Estimates from a network trained on simulations (not simulated directly)

crystal	space group	system	theory	remark	result
junction between β-Al1.5In0.5O3 and β-AlScO3, coherently strained to (010)-oriented β-Ga2O3	-	-	an ML model of a dielectric-dependent hybrid + spin-orbit coupling	this method failed a lab check	CBM of the second layer relative to the first layer 1.05 eV
melt-quenched amorphous silicon aluminum oxynitride (Al/(Si+Al) = 0.47, N/(N+O) = 0.11)	-	-	ML-r2SCAN	a learned potential made the glass	ΔEf -2.75 eV/atom
Zr2CoCuSn2	#122	-	ML-r2SCAN+rVV10	-	average electron effective mass 0.96 mₑ
Fr3Rb2AtO6	#12	(001) slab	ML-r2SCAN	-	γ_surf 0.31 J m-2
tetragonal ZrH2(112)/pyrochlore-type La2Zr2O7(110) interface	-	-	ML-r2SCAN+rVV10 with HSE06 band edges	this method failed a lab check	Schottky barrier height for electrons 1.20 eV
ZnP2O6	#15	Si-on-Zn substitution	ML-r2SCAN with HSE06 band edges	further charges may be stable	(0/1-) charge transition level above the VBM 6.21 eV
Pna21 ZnSiN2(100) on P63/mmc K3P(10-10), fit 2	-	-	ML-r2SCAN+rVV10 with HSE06 band edges	-	VBM of the film relative to the substrate -2.26 eV
TiS2–1L α-In2Se3 (octahedral In down) interface	-	-	ML-r2SCAN+rVV10 with HSE06 band edges	this method failed a lab check	Schottky barrier height for electrons 0.47 eV
Al9Ni2RhO3	#1	-	ML-r2SCAN	-	bulk modulus B 127 GPa
gamma-Ca3(PO4)2	-	-	an ML model of a calculation of effective masses (r2SCAN on HSE06's structure, without spin-orbit coupling)	-	⟨mh*⟩ 2.72 mₑ
As3S4Cl	#9	(11-2) slab	ML-r2SCAN	-	γ_surf 0.11 J m-2
LaTaON2	#1	-	ML-r2SCAN	-	shear modulus G 103 GPa
Pmc21 AlGaN2(100) [wurtzite (11-20)] on P-4m2 InGaAs2(100) [zincblende (110)]	-	-	ML-r2SCAN+rVV10 with HSE06 band edges	-	VBM of the film relative to the substrate -1.85 eV
Se in Cu at 900 K	-	-	ML-r2SCAN	-	ΔG_seg at grain boundaries -0.78 eV
solid solution of manganese in nickel at a temperature of 400 K	-	-	ML-r2SCAN	-	ΔG_seg at grain boundaries -0.23 eV
Ir	#229	dilute-limit Ca incorporation	ML-r2SCAN	-	solution energy relative to the elemental solute 0.81 eV